Machine-learning estimates, not calculations

B2 NdZn (100) on a tetragonal Nb5Si3 (100) substrate by ML-predicted r²SCAN+rVV10 => work of separation 3.2 J/m²
P-6m2 WC(10-11) on R-3m RbTmO2(10-14) by ML-predicted r²SCAN+rVV10 (remark: this method failed a lab check: work of separation) => work of separation 1.9 J/m²
P4/nmm HfSiS(001) on P63/mcm Mn5Ge3(10-10) by ML-predicted r²SCAN+rVV10 => work of separation 0.7 J/m²
body-centered cubic Nb (110) on a tetragonal Ti5Te4 (110) substrate by ML-predicted r²SCAN+rVV10 => work of separation 2.1 J/m²
half-Heusler YNiSb (110) on a rhombohedral RbSmO2 (10-14) substrate by ML-predicted r²SCAN+rVV10 => work of separation 1 J/m²
rhombohedral Ti2O3 (0001) on a H-phase Ti2AlN (0001) substrate by ML-predicted r²SCAN+rVV10 => work of separation 3.2 J/m²
Au(111) on ScN(001) (rock salt structure) by ML-predicted r²SCAN+rVV10 (remark: this method failed its lab check) => work of separation 1.2 J/m²
R-3c NaNO3(10-14) on R-3c InBO3(10-14) by ML-predicted r²SCAN+rVV10 => work of separation 0.8 J/m²
orthorhombic Cr3C2 (001) on a marcasite-type NiSb2 (101) substrate by ML-predicted r²SCAN+rVV10 => work of separation 2.7 J/m²
Fm-3m ScAs(100) on I4/mmm TiH2(101) by ML-predicted r²SCAN+rVV10 => work of separation 1.4 J/m²
Hf (0001) in contact with tetragonal zirconia-type HfO2 (001) by ML-predicted r²SCAN+rVV10 (remark: this method failed a lab check: a work of adhesion's change between two substrates) => work of separation 2.4 J/m²
P63/mmc PdTe(10-10) on Fm-3m Na2Te(110) by ML-predicted r²SCAN+rVV10 (remark: this method failed a lab check: work of separation) => work of separation 0.4 J/m²
tetragonal TaTe4 (110) on a cubic LaMg (110) substrate by ML-predicted r²SCAN+rVV10 => work of separation 2 J/m²
hexagonal HfB2 (11-20) on a cubic La (111) substrate by ML-predicted r²SCAN+rVV10 => work of separation 3.4 J/m²
NaCl-type TbAs (100) on a face-centered cubic Pb (100) substrate by ML-predicted r²SCAN+rVV10 => work of separation 0.7 J/m²
D03-ordered Fe3Al (100) on a Cu3Au-type NbIr3 (110) substrate by ML-predicted r²SCAN+rVV10 => work of separation 5.7 J/m²
Mo (110) in contact with Ti-terminated Ti2AlN (0001) by ML-predicted r²SCAN+rVV10 (remark: this method has passed no lab check, and failed one on pairs that react) => work of separation 5.8 J/m²
Cu (111) in contact with VSi2 (11−21) by ML-predicted r²SCAN+rVV10 (remark: this method has passed no lab check, and failed one on pairs that react) => work of separation 3.2 J/m²
I-42d ZnCN2(110) on P4/nmm TmOI(001) by ML-predicted r²SCAN+rVV10 => work of separation 0.2 J/m²
Fm-3m ZrB12(100) on Fm-3m SrTe(100) by ML-predicted r²SCAN+rVV10 (remark: this method failed a lab check: work of separation) => work of separation 0.9 J/m²
cubic CoAl (110) on a tetragonal SnO2 (100) substrate by ML-predicted r²SCAN+rVV10 (remark: this method failed a lab check: work of separation) => work of separation 2.5 J/m²
tetragonal Sn (100) on a hexagonal Pd2Ge (10-10) substrate by ML-predicted r²SCAN+rVV10 => work of separation 2.1 J/m²
cubic YPd3 (110) on an orthorhombic Pd3Te2 (010) substrate by ML-predicted r²SCAN+rVV10 => work of separation 2.7 J/m²
I41/amd Mo2N(100) on P21/m ZrTe3(001) by ML-predicted r²SCAN+rVV10 => work of separation 1.4 J/m²
Fm-3m Au(111) on Im-3m Ta(100) by ML-predicted r²SCAN+rVV10 => work of separation 4.1 J/m²
NaCl-type TbAs (100) on a tetragonal AgAlSe2 (110) substrate by ML-predicted r²SCAN+rVV10 (remark: this method failed a lab check: work of separation) => work of separation 0.7 J/m²
Al3Sc(111) on Al2O3(100) (β-gallia structure) by ML-predicted r²SCAN+rVV10 (remark: this method failed a lab check: a work of adhesion's change between two substrates) => work of separation 0.4 J/m²
cubic RbF (100) on an orthorhombic LiC (011) substrate by ML-predicted r²SCAN+rVV10 => work of separation 0.3 J/m²
tetragonal CuAl2 (101) on an orthorhombic KO (111) substrate by ML-predicted r²SCAN+rVV10 (remark: this method failed a lab check: work of separation) => work of separation 0.5 J/m²
P6/mmm TaB2(10-12) on P42/mnm TaO2(110) by ML-predicted r²SCAN+rVV10 => work of separation 2.1 J/m²
tetragonal MoO2 (101) on a hexagonal Be (10-10) substrate by ML-predicted r²SCAN+rVV10 => work of separation 2.8 J/m²
trigonal Er2O2Se (0001) on a cubic BP (100) substrate by ML-predicted r²SCAN+rVV10 => work of separation 1.9 J/m²